To the reader: each result here is what a machine-learned model estimates the named functional would give, not a calculation or measurement. Some random noise has been added.

For a system consisting of Be on Si's site next to interstitial Cl in HfSiO4 (I41/amd), the ML-HSE06 binding energy (positive if they attract) (between neutral defects) is 3.7 eV.
With exchange and correlation described by ML-HSE06, the complex binding energy for neutral pair from neutral constituents (energy released on pairing) for Li on Si's site next to interstitial W in zinc-blende SiGe (F-43m, an ordered alloy) is 2.2 eV.
For a system consisting of the (Auᵢ–Sb_Al) defect complex in alpha-alumina, the ML-HSE06 binding energy (positive = bound) for neutral defects is 3.8 eV.
For the Au(111)/CuAl2-structured Ta2Si(112) junction incorporating 0.33 ML of N (remark: not checked against measurements), the impurity-modified work of separation expected from ML-r2SCAN is 1.6 J m-2.
Property: dopant segregation energy; system: the Mo2C/Si(110) heterointerface hosting interstitial Ta (remark: an idealized interface); ML-r2SCAN value: about -2.4 eV.
Applied to the Au(111)/rutile-structured RuO2(110) interface with 4.3e14 O atoms per square centimetre (remark: this method has passed no lab check, and failed one on pairs that react), ML-r²SCAN+rVV10 gives the relaxed interfacial work of separation as about 1.28 J m-2.
Q: What is the ML-r2SCAN energy of segregation (dopant at the optimal interface site minus dopant in the semiconductor) for one Ti atom in an interstitial position at the plane of contact between Pt3Pb (relaxed from COD 1523554) and Si(001) (remark: an idealized interface)? A: -1.8 eV.
Here the relaxed adhesion energy (work per area to split the interface, minimized over which surface keeps the impurity) for a layer of Cu(111) on a substrate of MnP-structured NiSi(011) with S at a coverage of 2/3 ML sandwiched between them (remark: this method has passed no lab check, and failed one on pairs that react) is given by ML-r²SCAN+rVV10 as 1.29 J m-2.
Evaluating the binding energy (positive = bound) for neutral defects for the complex formed by a Zr-on-B substitution and Mo at an interstitial site in zincblende BN with ML-HSE06 gives about 1.1 eV.
ML-HSE06 predicts the complex binding energy for neutral defects (> 0 is attractive) for the Li_Hf–Sn_Hf complex in o-HfO₂ (Pca2₁, No. 29) to be 0.5 eV.
Here the relaxed work of separation (cost per unit area of detaching the film, with the impurity on the more favourable face) for an interface holding 8.9e14 B atoms per square centimetre between K(110) and TaN-terminated TaN(10-11) (tungsten carbide type) (remark: not checked against measurements) is given by ML-r2SCAN as 1.2 J m-2.
Question: For C on F's site next to interstitial F in CaF2 (Fm-3m), what is the binding energy E_b for neutral defects (positive = bound) in ML-HSE06? Answer: 3.1 eV.
With exchange and correlation described by ML-HSE06, the trapping energy (energy released when the neutral cluster binds one more neutral interstitial) for the defect in α-germanium made by adding an interstitial Fe atom to the B3V cluster is 3.5 eV.
Next is TiN(001) bonded to N-terminated ε-Fe2N-structured Ta2N(-12-11) with C at a dose of 7.8e14 cm^-2 in between (remark: this method has passed no lab check, and failed one on pairs that react), where ML-r²SCAN+rVV10 puts the relaxed work of separation (impurity left on the energetically preferred surface) at 1.3 J m-2.
